In what follows, the ML-estimated heat of formation of PaH2 is taken as -0.40 eV/atom.